# Learned estimates of DFT results for known or invented materials (not first-principles results)

We ran ML-r2SCAN meta-GGA on HfMo2 on SiGe(110) and found that its interface energy per unit area is 0.3 J/m^2. We ran ML-HSE06 hybrid DFT on Cd$_{5}$Cr$_{2}$Fe$_{8}$Ga$_{6}$S$_{28}$ [I$\bar{4}$2m, #121] and found that its estimated band gap E$_{g}$ is 1.8 eV. We ran ML-r2SCAN meta-GGA on MgAu$_{2}$In [Fm$\bar{3}$m, #225] and found that its G-modulus is 20 GPa. We ran ML-HSE06+SOC on the InGaSb (18.75% In)/InAlSb (6.25% In) heterojunction, strained to InAs (110) (remark: this method failed a lab check) and found that its conduction band offset (second layer relative to the first layer) is 0.4 eV.